Predictions of a model fitted to DFT (not simulated directly)

Calculations on the (11-20) facet of hexagonal NiCoGe in P6_3/mmc with ML-r²SCAN yield an electron work function of 4.81 eV. Calculations on the (112) facet of monoclinic HfAlEu2O6 in P2_1/c with ML-r²SCAN yield an electron work function of 3.67 eV.